# Learned estimates of DFT results (not simulated directly)

1. Cs3KCe2Te6 [C2/m]: ML-r2SCAN+rVV10 hole effective mass mh* 2.72 m0
2. film of Hf5Ge3 (10-10) on CaH2 (100): ML-r2SCAN+rVV10 with HSE06 band edges (remark: this method failed a lab check) ΦBn 1.10 eV
3. YLa4Te7 [Cm, #8]: ML-r2SCAN+rVV10 estimated band gap Eg 0.00 eV
4. scheelite EuLiF4: ML-r2SCANh εs 8.1
5. Ag (001) on top of rock salt-type NaCl (110): ML-r2SCAN+rVV10 (remark: this method failed a lab check) work of separation 0.46 J/m2
6. In2Cu2SeS3 [C2, #5], Pd incorporated on the In sublattice (Pd_In), at the defect's most favorable μ limit: ML-r2SCAN with HSE06 band edges (remark: further charges may be stable) formation energy with the Fermi level at midgap 1.41 eV
7. BaSi2O5 [P21/c]: ML-r2SCAN+rVV10 incompressibility 60 GPa
8. Ni (110) on Lu2O3 (110): ML-r2SCAN+rVV10 (remark: this method failed a lab check) work of separation 2.27 J/m2
9. Al16Nb84 metallic glass: ML-r²SCAN (remark: a learned potential made the glass; the modulus is about 15% above a fully relaxed glass's) modulus of elasticity in tension 119 GPa
10. ZrRe [Fd-3m]: ML-GGA-PBEsol G 61 GPa
11. ZnGeB11N3O15 [P2_1/c, #14]: ML-r²SCAN (remark: without LO-TO splitting) highest phonon wavenumber at q = 0 (without LO–TO splitting) 1612 cm⁻¹
12. AlGaAs (Al fraction 0.3125)/Ge heterojunction on a (001) GaAs substrate: ML-HSE06 with spin–orbit coupling (remark: this method failed a lab check) ΔEc (Ge relative to Al0.3125Ga0.6875As) -0.20 eV
13. MoCo3Ga6Ta2 [P4mm, #99]: ML-r²SCAN incompressibility 176 GPa
14. MoIrFe4 [P63mc], (21-30) surface: ML-r²SCAN vacuum work function 4.22 eV
15. SnPd3(001) surface [P-4m2, #115]: ML-r²SCAN surface energy γ 1.45 J/m2
16. In2PtPd [P-3m1, #164]: ML-r²SCAN G 32.6 GPa